Estimates only: a machine-learned model predicted what each named method would give, and no value below is a calculation or measurement. Some random noise has been added.

Estimated r2SCAN interfacial segregation energy (energy at the preferred interface site, taking the semiconductor interior as zero) for an extra Pt atom between lattice sites placed at the NiSi2-on-Si(110) interface (remark: an idealized interface): -1.3 eV.
For N substituting for O adjacent to an interstitial Co atom in tetragonal SrTiO3 (remark: all defects neutral), the binding energy expected from estimated HSE06 is 3.3 eV.
For a layer of In(101) on a substrate of HfN(001) (rock salt structure) with Mn at 0.42 monolayer coverage sandwiched between them (remark: this method has passed no lab check, and failed one on pairs that react), the estimated r2SCAN+rVV10 relaxed separation work (lower of the values for leaving the impurity on the film or on the substrate) is 2.76 J/m2.
Using estimated r2SCAN, we find that the relaxed separation work (lower of the values for leaving the impurity on the film or on the substrate) for a film of Rh(111) on Ta-ended tungsten carbide-type TaN(0001) with P at 0.22 monolayer coverage at the interface (remark: not checked against measurements) is 4.9 J/m².
For a system consisting of a single B atom replacing Ge next to one Co atom in an interstitial position in SiGe, ordered as zinc blende (the real alloy is random) (remark: all defects neutral), the estimated HSE06 pairwise binding energy is 1.4 eV.
For an interstitial Zn atom added to a vacancy whose nearest neighbours include three Se in silicon (remark: all defects neutral), estimated HSE06 gives the incremental interstitial binding energy as 2.6 eV.
The value we adopt for the estimated r2SCAN segregation energy (dopant energy at the best interface site minus that inside the semiconductor) of Au at an interstitial site at the plane of contact between Ti3Cu4 (relaxed from COD 1525233) and Si(110) (remark: an idealized interface) is -3.46 eV.
The estimated r2SCAN segregation energy for Mg at a site normally held by Si at the NiGe/Si(001) interface (remark: an idealized interface) is about -3.4 eV.
Going by estimated r2SCAN, the segregation energy (negative when the best interface site is more stable than a site inside the semiconductor) for Zn at a site normally held by Si located at the Si(001)/La5Si3 boundary (remark: an idealized interface) should be about -1.4 eV.
If you need the segregation energy (dopant energy at the best interface site minus that inside the semiconductor) for a single Nb interstitial at the Rh2Si/Si(110) interface (remark: an idealized interface), estimated r2SCAN gives -2.18 eV.
In this work, the interfacial segregation energy for an interface between La5Si3 and Ge(001) containing the Li interstitial (remark: an idealized interface) at the estimated r2SCAN level is -1.4 eV.
Using estimated r2SCAN+rVV10, we find that the relaxed film-substrate work of separation for an overlayer of W(110) on X2 oxyorthosilicate-type Y2SiO5(-111) with B at a coverage of 0.55 ML at the buried interface (remark: this method failed a lab check: a work of adhesion's change between two substrates) is 1.81 J/m2.
For reference, the estimated r2SCAN impurity-modified work of separation for the Pb(111)/β-YF3-type YF3(111) interface after the addition of Cl at 11.8 atoms per nm² (remark: not checked against measurements) is 0.2 J/m2.
